Y2RuO6 (space group P21/c), at 300 K
functional: ML-DFT-r2SCAN
median heat-carrier speed: 2.76 km s⁻¹

Ca2 Hf1 O4 (space group Pbca), calculated at 300 K
functional: ML-DFT-r2SCAN
median heat-carrier speed: 3.07 km s⁻¹

Ag1 Tb1 Te2 (space group P-42_1m), calculated at 300 K
functional: ML-r²SCAN+rVV10
median heat-carrier speed: 1.59 km s⁻¹

MgAs2F12 (space group C2), at 300 K
functional: ML-r²SCAN+rVV10
median heat-carrier speed: 2.07 km s⁻¹

Sc2TeS2 (space group Fddd), at 300 K
functional: ML-DFT-r2SCAN
median heat-carrier speed: 2.46 km s⁻¹

Ce1 O6 Pt1 Ra2 (space group P6_3/mmc), calculated at 300 K
functional: ML-DFT-r2SCAN
median heat-carrier speed: 2.11 km s⁻¹

Au2 Ba1 S4 (space group P4/nbm), calculated at 300 K
functional: ML-r²SCAN+rVV10
median heat-carrier speed: 1.71 km s⁻¹

Sr3Ga10Se4S12 (space group Pm), at 300 K
functional: ML-DFT-r2SCAN
median heat-carrier speed: 1.89 km s⁻¹

Ca2TaO3N (space group Cmc21), at 300 K
functional: ML-DFT-r2SCAN
median heat-carrier speed: 3.08 km s⁻¹

O6 Pt1 U1 Zn1 (space group P-31c), calculated at 300 K
functional: ML-DFT-r2SCAN
median heat-carrier speed: 2.33 km s⁻¹

Hg1 Mg2 Te3 (space group Cc), calculated at 300 K
functional: ML-r²SCAN+rVV10
median heat-carrier speed: 1.50 km s⁻¹

Ba4 Nb2 O12 Te1 (space group R3m), calculated at 300 K
functional: ML-DFT-r2SCAN
median heat-carrier speed: 2.63 km s⁻¹

S6 Te2 Ti1 (space group Fdd2), calculated at 300 K
functional: ML-DFT-r2SCAN
median heat-carrier speed: 1.78 km s⁻¹

C11H7ClN4O (space group P-1), calculated at 300 K
functional: ML-r²SCAN+rVV10
median heat-carrier speed: 2.37 km s⁻¹

Ba3 Co1 Fe1 Mn1 O8 (space group R-3m), calculated at 300 K
functional: ML-r²SCAN+U
median heat-carrier speed: 2.95 km s⁻¹

Ba1 Hg3 Se4 (space group I-42m), calculated at 300 K
functional: ML-r²SCAN+rVV10
median heat-carrier speed: 1.143 km s⁻¹

Au1 Ga1 S1 Te1 (space group Cc), calculated at 300 K
functional: ML-r²SCAN+rVV10
median heat-carrier speed: 1.32 km s⁻¹

Al2 K1 Na1 O2 Se2 (space group P-3), calculated at 300 K
functional: ML-r²SCAN+rVV10
median heat-carrier speed: 2.41 km s⁻¹

Ba4 Bi2 H7 O5 Tm1 (space group C2/c), calculated at 300 K
functional: ML-DFT-r2SCAN
median heat-carrier speed: 1.72 km s⁻¹

SrLaZnRuO6 (space group F-43m), at 300 K
functional: ML-DFT-r2SCAN
median heat-carrier speed: 2.62 km s⁻¹

Ba3 Bi4 Ga2 (space group C2/c), calculated at 300 K
functional: ML-r²SCAN+rVV10
median heat-carrier speed: 1.29 km s⁻¹

Ge1 Mn2 S4 (space group Pnma), calculated at 300 K
functional: ML-DFT-r2SCAN
median heat-carrier speed: 2.70 km s⁻¹

ZnLi2VF8 (space group Cmmm), at 300 K
functional: ML-r²SCAN+U
median heat-carrier speed: 2.88 km s⁻¹

P3 Si1 Sr4 Ti1 (space group P-1), calculated at 300 K
functional: ML-r²SCAN+rVV10
median heat-carrier speed: 2.52 km s⁻¹